Surrogate-model predictions

hexagonal ZnO (10-10) covered by monoclinic TaS3 (10-2) by surrogate r2SCAN+rVV10 (remark: this method failed a lab check: work of separation) => work of separation 0.57 J/m2
trigonal SrSb2O6 (10-11) covered by tetragonal PbTiO3 (100) by surrogate r2SCAN+rVV10 => work of separation 1.2 J/m2